Machine-learning estimates, not calculations

Task: estimate the ML-estimated r²SCAN+rVV10 result for cubic NiAl (110) on orthorhombic InS (010) (remark: this method failed a lab check: work of separation).
Answer: W_sep 1.61 J/m^2

Q: What does ML-estimated r²SCAN+rVV10 give for cubic FeSi (100) on trigonal ZrS2 (0001)?
A: The W_sep is 1.09 J/m^2.

Task: estimate the ML-estimated r²SCAN+rVV10 result for tetragonal Pt2Si (101) on orthorhombic PtGe (011).
Answer: W_sep 2.06 J/m^2

Q: What does ML-estimated r²SCAN+rVV10 give for Pb (001) on a rutile-structured SnO2 (100) substrate (remark: this method failed a lab check: a work of adhesion's change between two substrates)?
A: The W_sep is 0.69 J/m^2.